Estimates for ideal, clean interfaces

Task: estimate the ML-predicted r2SCAN+rVV10 result for a HoS(100)/GaSe(0001) (P63/mmc) junction (remark: this method failed a lab check: work of separation).
Answer: separation work 0.56 J m⁻²

Task: estimate the ML-predicted r2SCAN+rVV10 result for the interface between Co(0001) and SrVO3(110) (remark: this method has passed no lab check, and failed one on pairs that react).
Answer: ideal work of separation (W_sep) 1.53 J m⁻²

Task: estimate the ML-predicted r2SCAN+rVV10 result for a TaSi2(10-10)/NiB(111) junction.
Answer: separation work 3.49 J m⁻²

Q: What does ML-predicted r2SCAN+rVV10 give for a HgPo(100)/PbSe(100) junction (remark: this method failed a lab check: work of separation)?
A: The separation work is 0.77 J m⁻².

Task: estimate the ML-predicted r2SCAN+rVV10 result for Pm-3m SrTiO3(100) on Cmcm AgCuS(110).
Answer: separation work 0.88 J m⁻²

Task: estimate the ML-predicted r2SCAN+rVV10 result for an Ir2Si(001)/InTe(110) junction.
Answer: separation work 2.06 J m⁻²

Task: estimate the ML-predicted r2SCAN+rVV10 result for Fm-3m YH2(110) on Fd-3m HfMo2(110).
Answer: separation work 2.86 J m⁻²

Q: What does ML-predicted r2SCAN+rVV10 give for a tetragonal GeO2(100)/SrTiO3(100) junction?
A: The separation work is 0.93 J m⁻².

Q: What does ML-predicted r2SCAN+rVV10 give for a PdTe2(0001)/LaZn5(0001) junction?
A: The separation work is 1.6 J m⁻².

Q: What does ML-predicted r2SCAN+rVV10 give for a BaB2Se6(001)/HfSe3(001) junction?
A: The separation work is 0.27 J m⁻².

Task: estimate the ML-predicted r2SCAN+rVV10 result for an IrSi(011)/Ni3Ge(100) junction.
Answer: separation work 4.37 J m⁻²

Task: estimate the ML-predicted r2SCAN+rVV10 result for a TiSb2(110)/Pd(111) junction.
Answer: separation work 3.41 J m⁻²